{"formula": "Pd5Ge3", "sg": "C2/c", "xc": "ML-DFT (r2SCAN)", "sound velocity v_T (shear mode) [km s⁻¹]": 1.92}
{"formula": "Al2Te2S", "sg": "Imm2", "xc": "ML-r2SCAN+rVV10", "F_vib(50 K) [meV atom⁻¹]": 37.2}
{"formula": "Ho2Fe3SiWC4", "sg": "P63mc", "xc": "ML-DFT (r2SCAN)", "remark": "4f moments left out", "μ_0M_s [T]": 0.002}
{"formula": "Tl2PbF4", "sg": "Pbam", "xc": "ML-r2SCAN with spin–orbit coupling", "r2SCAN band gap with spin-orbit coupling [eV]": 3.02}